Estimates, from a fitted model

For each compound: ML-estimated energy gap [electronvolts]; ML-estimated elastic modulus [GPa]
BiAsTeSe2 is 0.34, 49.9
La0.99Bi0.01F2.9 is 7.71, 106
(NH4)2TiBr6 is 2.26, 16.8
Ga4Rb0.1Cs1.9Te7 is 1.43, 25.1
InAlO3 is 4.30, 268
MgCr₂Ga₄Se₁₀ is 1.52, 59
AlAs₀.₈₉Sb₀.₁₁ is 1.91, 100
LaAuSeO₂ is 2.03, 76
ZnGeP₀.₄As₁.₆ is 1.39, 105
S₀.₉N₀.₁ (R3̄) is 2.61, 17.7
Li0.14Na0.86AsSe2 is 1.71, 28.3
Dy1.6La0.4O3 is 5.20, 170
RbAsP₂S₇ is 2.69, 21.5
BeIn₈Ag₂Ge₃S₁₂ is 1.92, 55
OsBr2O is 0.95, 56
KPrSe₄ is 1.64, 45.0
Cd2H9C6N12Br is 4.24, 24.5
AlSnAsSe is 1.01, 51
Tl5Nb2Se4Cl9 is 1.67, 27.0
Gd₂Cd₂Sb₄S₁₁ is 1.50, 52
Cs₂LiTlI₆ is 2.29, 13.0
Ba2LaTaO6 (R-3) is 4.48, 125
ErGaO₃ is 4.89, 224
InP0.71Sb0.29 is 0.84, 74